{"formula": "Ir(001) deposited on Ti2N(111) (anti-rutile type)", "xc": "ML-r2SCAN+rVV10", "remark": "this method failed a lab check", "work of separation [J/m²]": 5.0}